At the ML-r2SCAN level, amorphous silicon yttrium tantalum oxynitride (Si0.49Y0.37Ta0.14O0.982N0.602) (remark: a learned potential made the glass) shows an energy of formation (E_form) of -2.5 eV atom⁻¹.
According to ML-r2SCAN+D3, amorphous Ga–Si–Sb–S (31 at.% Ga, 18 at.% Si, 28 at.% Sb and 23 at.% S) (remark: a learned potential made the glass) has an energy of formation (E_form) of -0.2 eV atom⁻¹.
According to ML-r2SCAN, amorphous Si0.67Sc0.33Ox (remark: a learned potential made the glass) has an energy of formation (E_form) of -3.1 eV atom⁻¹.
At the ML-r2SCAN+D3 level, amorphous Ge–Sb–Te–S (33 at.% Ge, 5 at.% Sb, 37 at.% Te and 25 at.% S) (remark: a learned potential made the glass) shows an energy of formation (E_form) of -0.1 eV atom⁻¹.